Estimated by a model fitted to DFT

zinc-blende Si<sub>0.5</sub>Ge<sub>0.5</sub>, Cr<sub>i</sub>–O<sub>i</sub> complex, ordered mixed crystal by ML-HSE06 hybrid DFT (remark: shallow levels aren't counted) -> double donor level (+2/+1) above E<sub>v</sub> 0.14 eV
Si (elemental silicon), O<sub>Si</sub>–Pd<sub>Si</sub> complex by ML-predicted HSE06 hybrid DFT (remark: shallow levels aren't counted) -> double donor level (+2/+1) above E<sub>v</sub> 0.09 eV
rhombohedral perovskite lanthanum aluminium oxide, Cl<sub>O</sub>–Mg<sub>La</sub> complex by estimated HSE06 hybrid DFT (remark: shallow levels aren't counted) -> double donor level (+2/+1) above E<sub>v</sub> 0.31 eV
2H-WS2 in P63/mmc, Mn on W's site next to Ta on W's site by ML-estimated HSE06 hybrid DFT (remark: shallow levels aren't counted) -> acceptor ionization energy (0/-1) 0.88 eV
β-gallium sesquioxide, Te<sub>O</sub>–Li<sub>i</sub> complex by surrogate HSE06 hybrid DFT (remark: shallow levels aren't counted) -> transition level (+5/+3) above E<sub>v</sub> 0.61 eV
InP (indium monophosphide), Re<sub>In</sub>–O<sub>i</sub> complex by ML-HSE06 hybrid DFT (remark: shallow levels aren't counted) -> donor level (+1/0) above E<sub>v</sub> 0.99 eV
ZnO (zinc monoxide), C<sub>i</sub>–Cl<sub>i</sub> complex by ML-predicted HSE06 hybrid DFT (remark: shallow levels aren't counted) -> double donor level (+2/+1) above E<sub>v</sub> 0.97 eV
alpha-quartz silicon(IV) oxide, Cu<sub>Si</sub>–K<sub>i</sub> complex by estimated HSE06 hybrid DFT (remark: shallow levels aren't counted) -> acceptor ionization energy (0/-1) 2.57 eV